Li4Tl2Pt3Br6F12 (space group P1)
functional: ML-r2SCAN+rVV10 shifted to the HSE06 gap
direct absorption coefficient at 589 nm: 0.0 per μm

Cs3Gd2Br9 (space group R-3c)
functional: ML-hybrid DFT (HSE06)
birefringence Δn: 0.017

Mg3Ge2BiPt8Au (space group I41md)
functional: ML-DFT (r2SCAN)
ε2^inter(2 eV): 20.9

MgV2O4 (space group Pbcm)
functional: ML-r2SCAN+U
electron effective mass for density of states calculations: 8.8 m_e